Task: estimate the ML-r²SCAN result for amorphous Al89Y11 oxide (remark: a learned potential made the glass).
Answer: static dielectric constant 9.6

Q: What does ML-r²SCAN give for a-SnO2-Lu2O3-SiO2 (molar ratio 58:23.5:18.5) (remark: a learned potential made the glass)?
A: The static dielectric constant is 13.4.

Task: estimate the ML-r²SCAN result for amorphous Al54Si26La20 oxide (remark: a learned potential made the glass).
Answer: static dielectric constant 10.2

Task: estimate the ML-r²SCAN result for amorphous Ta89Fe11 oxide (remark: a learned potential made the glass).
Answer: static dielectric constant 18.9

Task: estimate the ML-r²SCAN result for a-In0.74Al0.26O0.96N0.36 (remark: a learned potential made the glass).
Answer: static dielectric constant 16.4

Q: What does ML-r²SCAN give for amorphous Si29Ga15Ge9Se47 (remark: a learned potential made the glass)?
A: The static dielectric constant is 11.7.

Q: What does ML-r²SCAN give for a-HfO2-Al2O3-Y2O3-La2O3 (molar ratio 63:16.4:15.1:5.5) (remark: a learned potential made the glass)?
A: The static dielectric constant is 17.4.

Q: What does ML-r²SCAN give for a-TeO2-Ta2O5-ZnO (molar ratio 43.4:20.5:36.1) (remark: a learned potential made the glass)?
A: The static dielectric constant is 17.9.